Surrogate-model predictions

Crystal; Method; Ideal work of separation [J m⁻²]
As2Te3(100) (C2/m) deposited on Rb2O(110) (Fm-3m); ML-r2SCAN+rVV10; 0.65
NdGaO3(110) (Pnma) deposited on ScCl3(0001) (R-3); ML-r2SCAN+rVV10; 0.37
Hf5Te4(110) (I4/m) deposited on Ta2B(101) (I4/mcm); ML-r2SCAN+rVV10; 2.55
Pnma Cs2S(100) on P2/c YTaO4(001); ML-r2SCAN+rVV10; 0.4